Calculated results with some random noise added

One Si atom in place of a host Hf atom and the Si-on-Hf substitution on neighbouring sites in HfZrO4 (Pc) (an ordered alloy) was studied in approximate HSE06, where its charge-conserving binding energy for Si_Hf(0) + Si_Hf(+1) → Si_Hf–Si_Hf(+1) equals 1.3 eV.